# A fitted model's guesses for materials that may not exist (not calculations)

crystal, theory, remark, result
melt-quenched amorphous Si₅₇S₄₃, ML-DFT-HSE06, a learned potential made the glass, estimated band gap E_g excluding band-tail states 2.49 eV
melt-quenched amorphous Si₀.₇₆Ta₀.₁₈Ti₀.₀₆O₁.₀₇N₀.₆₈, ML-DFT-r2SCAN, a learned potential made the glass, estimated E_g (with band tails) 2.15 eV
melt-quenched amorphous Al₀.₅₁Si₀.₄₅La₀.₀₄O₁.₃₆N₀.₂₄, ML-DFT-HSE06, a learned potential made the glass, estimated E_g (with band tails) 4.64 eV
amorphous Ge11Sb78As11, ML-DFT-HSE06, a learned potential made the glass, estimated band gap E_g excluding band-tail states 1.26 eV
"melt-quenched amorphous SiO₂-Al₂O₃-La₂O₃ (32 mol% Al₂O₃ and 4.1 mol% La₂O₃, balance SiO₂)", ML-DFT-HSE06, a learned potential made the glass, estimated E_g (with band tails) 5.59 eV
melt-quenched amorphous Si₀.₉₅La₀.₀₅O₁.₁₄N₀.₅₆, ML-DFT-r2SCAN, a learned potential made the glass, estimated E_g (with band tails) 3.39 eV
amorphous As89La11 oxynitride with 20% N, ML-DFT-HSE06, a learned potential made the glass, estimated E_g (with band tails) 3.58 eV
melt-quenched amorphous Se₄₂As₂₂Ga₂₂Ge₁₀Te₄, ML-r2SCAN+D3, a learned potential made the glass, estimated band gap E_g excluding band-tail states 1.63 eV